Estimates for ideal, clean interfaces

Crystal & Theory & Remark & Result \\
\hline
SrS(100) [Fm-3m] covered by LaS(100) [Fm-3m] & estimated r2SCAN+rVV10 & this method failed a lab check: work of separation & separation work 1.3 J m⁻² \\
ZrCoBi(110) [F-43m] covered by PdCoO2(01-12) [R-3m] & estimated r2SCAN+rVV10 & this method failed a lab check: work of separation & separation work 2.8 J m⁻² \\
Fd-3m LaRh2(110) on P3221 SiO2(10-10) & estimated r2SCAN+rVV10 & this method failed a lab check: work of separation & separation work 2.8 J m⁻² \\
Fm-3m Al(111) on Ibam SiSe2(100) & estimated r2SCAN+rVV10 & this method failed a lab check: work of separation & separation work 0.2 J m⁻² \\
Fm-3m Al(111) on Pm-3m NbIr3(110) & estimated r2SCAN+rVV10 & - & separation work 5.2 J m⁻² \\
InGaO3(0001) [P6_3/mmc] covered by ZnAl2O4(110) [Fd-3m] & estimated r2SCAN+rVV10 & - & separation work 2.2 J m⁻² \\
Na(110) [Im-3m] covered by Hf3Te2(001) [I4/mmm] & estimated r2SCAN+rVV10 & - & separation work 0.6 J m⁻² \\
Os(0001) on SnO(001) (litharge structure) & estimated r2SCAN+rVV10 & this method failed a lab check: a work of adhesion's change between two substrates & ideal work of separation (W_sep) 1.7 J m⁻² \\
P-3m1 MgO2H2(0001) on Fdd2 PtF4(100) & estimated r2SCAN+rVV10 & - & separation work 1 J m⁻² \\
Pm-3m PbTiO3(100) on Pbam Bi2Al4O9(010) & estimated r2SCAN+rVV10 & - & separation work 0.9 J m⁻² \\
interface between Pd(111) and corundum-structured Ga2O3(11−20) & estimated r2SCAN+rVV10 & this method failed a lab check: a work of adhesion's change between two substrates & ideal work of separation (W_sep) 1.5 J m⁻² \\
ZnIn2Te4(100) [I-4] covered by SmRh(100) [Pm-3m] & estimated r2SCAN+rVV10 & this method failed a lab check: work of separation & separation work 1.9 J m⁻² \\